Calculated results with some random noise added

Task: estimate the approximate HSE06 hybrid DFT result for the $\mathrm{V_{O}}$-$\mathrm{V_{Al}}$ complex in rhombohedral lanthanum aluminum oxide (remark: the host may rearrange around v_Al–v_O(+3); the host may rearrange around v_Al–v_O(+2)).
Answer: transition level ε(3+/2+) measured from the VBM 0.56 eV

Task: estimate the approximate HSE06 hybrid DFT result for the $\mathrm{V_{Zn}}$-$\mathrm{Cu_{Zn}}$ complex in zincite (zinc(II) oxide).
Answer: transition level ε(+/0) measured from the VBM 0.38 eV

Task: estimate the approximate HSE06 hybrid DFT result for Be on C's site next to Si on C's site in C (space group Fd-3m).
Answer: transition level ε(-/2-) measured from the VBM 4.84 eV

Q: What does approximate HSE06 hybrid DFT give for the $\mathrm{Y_{Hf}}$-$\mathrm{W_{Hf}}$ complex in monoclinic hafnium zirconate (space group Pc, monoclinic) (ordered alloy phase)?
A: The transition level ε(-/2-) measured from the VBM is 5.03 eV.

Task: estimate the approximate HSE06 hybrid DFT result for Ga on Cd's site next to a vacancy of Te in zinc-blende CdTe (space group F-43m).
Answer: transition level ε(+/-) measured from the VBM 0.89 eV

Task: estimate the approximate HSE06 hybrid DFT result for the $\mathrm{Nb_{Zr}}$-$\mathrm{C_{O}}$ complex in monoclinic zirconium oxide (remark: the host may rearrange around C_O–Nb_Zr(+5); C_O–Nb_Zr(+5) may not be converged).
Answer: transition level ε(5+/3+) measured from the VBM 2.28 eV

Q: What does approximate HSE06 hybrid DFT give for a $\mathrm{V_{As}}$ center in zinc blende gallium(III) arsenide (remark: v_As can rearrange into a lower defect)?
A: The transition level ε(+/-) measured from the VBM is 1.12 eV.

Q: What does approximate HSE06 hybrid DFT give for the $\mathrm{Si_{Ga}}$-$\mathrm{S_{O}}$ complex in β-gallia (remark: S_O–Si_Ga(+5) has rearranged away from the named sites; S_O–Si_Ga(+5) may not be converged; the host may rearrange around S_O–Si_Ga(+5))?
A: The transition level ε(5+/3+) measured from the VBM is 1.12 eV.